Machine-learning estimates, not calculations

With ML-estimated r²SCAN+rVV10, we obtain for Er(0001) on a CaF₂(110) substrate (remark: this method failed a lab check: work of separation) a work of separation of 0.9 J/m². Calculations on LaCuO₂(112̄0) on a Ca₄As₂O(001) substrate with ML-estimated r²SCAN+rVV10 yield a work of separation of 0.92 J/m².